Machine-learning estimates for possibly hypothetical materials (not first-principles results)

Calculations on the (311) surface of CsLi3Ge4 in P-43m (from the bulk band edges) with ML-HSE yield an ionization energy of 3.5 eV.

Calculations on the (106) surface of tetragonal BeGe2P2 in I4_1/amd (from the bulk band edges) with ML-HSE yield an ionization energy of 5.3 eV.

Calculations on the (111) surface of tetragonal Be3MgS4 in I-42m (from the bulk band edges) with ML-HSE yield an ionization energy of 6.9 eV.

With ML-HSE, we obtain for the (101) surface of tetragonal BAlP2 in I-42d (from the bulk band edges) an ionization energy of 5.6 eV.

Calculations on the (211) surface of Ba5Ga3Se8S in P-1 (from the bulk band edges) with ML-HSE yield an ionization energy of 4.8 eV.

Calculations on the (101) surface of thortveitite-type Cu2As2O7 (from the bulk band edges) with ML-HSE yield an ionization energy of 8.7 eV.

With ML-r²SCAN+rVV10, we obtain for the (021) surface of orthorhombic MgB4O7 in Pmn2_1 (from the bulk band edges) an ionization energy of 7.9 eV.

Calculations on the (110) surface of tetragonal Sr4Sb2Se in I-42d (from the bulk band edges) with ML-HSE yield an ionization energy of 3.5 eV.

With ML-r²SCAN+rVV10, we obtain for the (121) surface of tetragonal Tl3BiCl6 in P4_2/m (from the bulk band edges) an ionization energy of 6.6 eV.

Calculations on the (010) surface of orthorhombic LaWO3 in Pbcm (from the bulk band edges) with ML-r²SCAN yield an ionization energy of 3.2 eV.

Calculations on the (110) surface of cubic Cs2TeS6 in Fm-3m (from the bulk band edges) with ML-HSE yield an ionization energy of 5.5 eV.

With ML-r²SCAN, we obtain for the (211) surface of LiBaAgSnS4 in I-4 (from the bulk band edges) an ionization energy of 5.2 eV.